These calculated values have been blurred a little, so none is exact

## wurtzite beryllium oxide (P6_3mc), migration of the He interstitial, charge state 0
approximate DFT-HSE06 results
migration barrier (along [0 0 1]): 1.88 eV

## hexagonal boron nitride, complex formed by C replacing N and Mg replacing B (CN–MgB)
approximate DFT-HSE06 results
transition level above valence band (+1/0): 0.88 eV

## GaAs (F-43m), P migration by the interstitial mechanism, zinc-blende, charge -1
approximate DFT-r2SCAN results
migration barrier (in all three dimensions): 0.73 eV

## zinc-blende silicon carbide, Cl replacing C (ClC)
approximate DFT-HSE06 results
transition level above valence band (+3/+2): 1.51 eV

## monoclinic hafnium oxide (P2_1/c), complex formed by Al replacing Hf and Ba replacing Hf (AlHf–BaHf)
approximate DFT-HSE06 results
binding energy (positive if they attract) (Al_Hf(-1) + Ba_Hf(-2) → Al_Hf–Ba_Hf(-3)): 0.78 eV

## wurtzite aluminum nitride, complex formed by Be replacing Al and a vacant Al site (BeAl–VAl)
approximate DFT-HSE06 results
remark: Be_Al–v_Al(+2) can rearrange into a lower defect; the host may rearrange around Be_Al–v_Al(+2); Be_Al–v_Al can rearrange into a lower defect; v_Al can rearrange into a lower defect
binding energy (positive if they attract) (Be_Al(0) + v_Al(+1) + h⁺ → Be_Al–v_Al(+2)): 1.96 eV

## diamond-cubic germanium (Fd-3m), complex formed by a substitutional B atom and a substitutional C atom (BGe–CGe)
approximate DFT-HSE06 results
binding energy (positive if they attract) (Fermi level at mid-gap): -0.48 eV

## hafnium silicate (I4_1/amd), complex formed by N replacing O and a vacant O site (NO–VO)
approximate DFT-HSE06 results
binding energy (positive if they attract) (N_O(-1) + v_O(-2) → N_O–v_O(-3)): -0.83 eV

## θ-alumina (C2/m), migration of the Co interstitial, charge state 0, unpaired electrons: 1
approximate DFT-r2SCAN results
migration barrier (along [0 1 0]): 0.52 eV

## tungstenite (tungsten disulfide) (P6_3/mmc), complex formed by C replacing S and C replacing S (CS–CS)
approximate DFT-HSE06 results
binding energy (positive if they attract) (Fermi level at the valence band's top): 0.44 eV

## ordered Hf0.5Zr0.5O2 (Pc), complex formed by N replacing O and Y replacing Zr (NO–YZr), atomically ordered alloy
approximate DFT-HSE06 results
transition level above valence band (+2/+1): 1.79 eV

## InGaZnO4 (P2/m), Sn on In's site next to interstitial F, an ordered alloy
approximate DFT-HSE06 results
remark: Sn_In–F_i(0) is lower with its parts further apart; Sn_In–F_i can rearrange into a lower defect; F_i can rearrange into a lower defect
binding energy (positive if they attract) (Fermi level at mid-gap): -0.04 eV

## rutile germanium dioxide (P4_2/mnm), diffusion of the N_{O}-Vac_{O} complex, charge state +1
approximate DFT-r2SCAN results
migration barrier (in all three dimensions): 2.73 eV

## tetragonal zirconia (P4_2/nmc), migration of the N interstitial, charge state +3
approximate DFT-r2SCAN results
remark: The lowest form's or the saddle's largest moves, in the smaller cell and then in HSE06, add up to over 0.8 Å, so HSE06's value is less sure
migration barrier (in all three dimensions): 0.7 eV

## zinc-blende cadmium telluride (F-43m), complex formed by Ag replacing Cd and a vacant Cd site (AgCd–VCd)
approximate DFT-HSE06 results
remark: Ag_Cd–v_Cd can rearrange into a lower defect
transition level above valence band (0/-1): 0.5 eV

## hexagonal lanthanum oxide (P-3m1), migration of the Ca interstitial, charge state +2
approximate DFT-r2SCAN results
migration barrier (within the (0 0 1) plane): 1.71 eV